# Approximate values from a learned model (not first-principles results)

Within ML-r²SCAN+rVV10 with HSE06 band edges, the point defect Zr_Nb in NbAgCs2S4 (Fddd) (in the growth limit that most favours this defect) (remark: further charges may be stable) is found to have a formation energy with the Fermi level at midgap of 0.58 eV. Within ML-r²SCAN+rVV10 with HSE06 band edges, the point defect F_Se in PbSe (P4/nmm) (in the growth limit that most favours this defect) (remark: further charges may be stable) is found to have a formation energy with the Fermi level at midgap of 0.52 eV. Within ML-r²SCAN with HSE06 band edges, the point defect Al_Sn in Sn10K6Cs4O15 (Pmm2) (in the growth limit that most favours this defect) (remark: further charges may be stable) is found to have a formation energy with the Fermi level at midgap of 2.22 eV. Within an ML model of the study of a defect (r²SCAN+rVV10, against HSE06's band edges), the point defect H_i in InCuGeS4 (I-4) (remark: further charges may be stable) is found to have a defect formation enthalpy at mid-gap E_F under the growth conditions most favourable to the defect of 1.39 eV. Within ML-r²SCAN with HSE06 band edges, the point defect Tb_Ce in PtCeCa2F12 (R-3) (in the growth limit that most favours this defect) (remark: further charges may be stable) is found to have a formation energy with the Fermi level at midgap of 0.90 eV. Within ML-r²SCAN with HSE06 band edges, the point defect Mn_Cu in GaCu2BS4 (I-4) (in the growth limit that most favours this defect) (remark: further charges may be stable) is found to have a formation energy with the Fermi level at midgap of 1.22 eV. The point defect Ge_B in BAs (F-43m) (in the growth limit that most favours this defect) was studied in ML-r²SCAN with HSE06 band edges (remark: further charges may be stable), where its formation energy with the Fermi level at midgap equals 2.13 eV. Within an ML model of the study of a defect (r²SCAN+rVV10, against HSE06's band edges), the point defect Li_i in Cu2PbSiSe4 (P3_121) (remark: further charges may be stable) is found to have a defect formation enthalpy at mid-gap E_F under the growth conditions most favourable to the defect of 1.02 eV.